Values estimated by a neural network.

Q: What does ML-DFT-r2SCAN give for Ce2NHCl2 (Ibam, orthorhombic)?
A: The effective mass of electrons is 2.5 m_e.

Task: estimate the ML model of a learned potential result for glassy Al0.76Si0.1Ba0.09Sc0.05O1.51.
Answer: mass per unit volume 3.2 g/cm3

Q: What does ML-DFT-r2SCAN give for Sb4S4 (C2/c)?
A: The clamped-ion permittivity ε∞ computed with the r2SCAN functional is 10.

Q: What does an ML model of a learned potential give for amorphous As34Te48S18?
A: The mass per unit volume is 4.9 g/cm3.

Task: estimate the ML-r2SCAN with HSE06's shift result for glassy hafnium scandium oxynitride (Sc/(Hf+Sc) = 0.16, N/(N+O) = 0.09) (remark: a learned potential made the glass; this method failed a lab check).
Answer: estimated band gap energy by the Tauc method 4.4 eV

Task: estimate the ML-HSE06+SOC result for the Si1−xGex (x = 0.84375)–Si1−xGex (x = 0.65625) heterointerface (substrate: Si0.9375Ge0.0625(110)) (remark: this method failed a lab check).
Answer: conduction band offset Ec(second layer) − Ec(first layer) 0.0 eV

Q: What does ML-HSE06 with spin-orbit coupling give for Rb2CdSiO4 (C222_1, orthorhombic)?
A: The estimated E_gap is 4.2 eV.

Task: estimate the ML-r2SCAN+U result for LaGd2AcCu2TiO10 (P21).
Answer: mh 1.2 m_e

Task: estimate the ML-DFT-r2SCAN result for PdMn (Imma, orthorhombic).
Answer: E_form -0.5 eV/atom

Q: What does ML-DFT-r2SCAN give for BeIn2SiO6 (C2, monoclinic) (remark: without LO-TO splitting)?
A: The maximum zone-center phonon frequency (no LO-TO splitting) is 973 cm^-1.

Q: What does ML-DFT-HSE06 give for a SrLa2O4(1 0 0) slab (Pnma, orthorhombic) (from the bulk band edges)?
A: The ionization energy is 4.6 eV.

Task: estimate the ML model of a dielectric-dependent hybrid+SOC result for the Ba0.5Pb0.5Sn0.5Ti0.5O3–calcium zirconate heterointerface (substrate: LaInO3(001)) (remark: this method failed a lab check).
Answer: conduction band offset Ec(second layer) − Ec(first layer) 1.5 eV

Task: estimate the ML-r2SCAN+rVV10 result for amorphous Fe56Al29La15 oxide (remark: a learned potential made the glass).
Answer: ΔEf -2.7 eV/atom

Task: estimate the ML-r2SCAN+rVV10 result for BeGeP2 (I-42d).
Answer: shear modulus G 72 GPa

Q: What does ML-r2SCAN+rVV10 give for a CrAu5(1 1 0) slab (Cmmm, orthorhombic)?
A: The work function φ is 5.0 eV.

Task: estimate the ML-DFT-r2SCAN result for CaCu2GaAl2 (R-3, rhombohedral).
Answer: bulk modulus 78 GPa

Task: estimate the ML-r2SCAN+rVV10 result for a RbAlSi(0 0 1) slab (P4/nmm, tetragonal).
Answer: specific surface energy 0.2 J/m^2

Q: What does ML-DFT-r2SCAN give for Y3Mo4O16F (P-1, triclinic)?
A: The electronic contribution to the dielectric constant is 3.8.

Q: What does ML-r2SCAN with HSE06 band edges give for Ge on In's site in InGa3O6 (P-1) (remark: further charges may be stable)?
A: The (1+/0) defect level above the top of the valence band is 3.7 eV.

Q: What does ML-DFT-r2SCAN give for MgMo6Se8 (P4_2mc, tetragonal)?
A: The shear modulus G is 19 GPa.

Task: estimate the ML-DFT-r2SCAN result for CaSi6N8 (Imm2) (remark: without LO-TO splitting).
Answer: maximum zone-center phonon frequency (no LO-TO splitting) 1118 cm^-1

Task: estimate the ML-r2SCAN+rVV10 result for amorphous Hf81S19 oxide (remark: a learned potential made the glass).
Answer: density (d) 7.9 g/cm3

Task: estimate the ML-r2SCAN+rVV10 with HSE06 band edges result for P42/mnm SnO2(110) on Pm-3m CsPbF3(100).
Answer: valence band offset Ev(film) − Ev(substrate) -2.4 eV

Q: What does ML-DFT-r2SCAN give for LaRhZnSi2 (I-4m2, tetragonal)?
A: The bulk modulus is 121 GPa.